Estimates, from a fitted model

compound | ML-estimated Debye temperature [K]
MoGeTe3 is 200
Sr2CuSe0.52W0.48O6 is 382
SrCo3 is 251
Ho2SeO6 is 400
Ni12As7Tb2 is 342
BaAs13 is 222
RbTiO3 is 341
Ba0.94Sr0.06Y2NiO5 is 394
BaTb2S4 is 273
Nd2InFeO6 (No. 62) is 442
Yb2H6Os is 317
YAl4Ge2Ir (No. 123) is 387
chromium diarsenide is 431
BaOs2P2 is 294
Mn2.66Rh5B0.4P1.6 is 350
Co0.6Mn2.4Ga is 404
BaPt2P2 is 249
LaAl0.11Ni4.89 is 366
RuNbO4 is 524
MnSe0.8S0.2 is 220
ScGe3Au (No. 65) is 258
V3P is 546
Rb2Pd3S4 is 165
V0.5Cr1.5Ni0.85Se4 is 263
LaNi is 170
LaGePt2 is 216
Nb1.4Cr1.6 is 411
ZrHSb is 379
Sr8Ga7.57Si38.43 is 419
Mg0.99Ca0.01O is 931
Al3LiY10 is 259
Zn1.013Ni0.01O (P63/mmc) is 423